Surrogate-model predictions

Crystal; System; Method; Remark; Result
SiGe, ordered as zinc blende (the real alloy is random); S substituting for Si and the Sb_Si substitutional defect side by side; estimated HSE06; shallow levels aren't counted; transition level above valence band (+1/0) 1.05 eV
orthorhombic Si2N2O; vacant nitrogen site beside arsenic substituting for silicon; ML-HSE06; shallow levels aren't counted; thermodynamic charge transition level (-1/-2) from the valence band 4.99 eV